Estimated by a model fitted to DFT

* monoclinic ZrO2 in P21/c, Ga on Zr's site next to interstitial vanadium (V, which isn't a vacancy): surrogate HSE06 binding energy (positive if they attract) (Ga_Zr(-1) + vanadium_i(+2) → Ga_Zr–vanadium_i(+1)) 1.18 eV
* alpha-Al2O3, Ni_i–Ni_i complex: estimated HSE06 binding energy (positive if they attract) (Ni_i(0) + Ni_i(0) → Ni_i–Ni_i(0)) 0.68 eV
* hexagonal GeO2, Na_i–Va_O complex: ML-estimated HSE06 binding energy (positive if they attract) (v_O(0) + Na_i(+1) → v_O–Na_i(+1)) 0.06 eV
* rhombohedral LaAlO3 in R-3c, Ga on La's site next to interstitial Na: ML-predicted HSE06 binding energy (positive if they attract) (Fermi level at the conduction band's bottom) 0.87 eV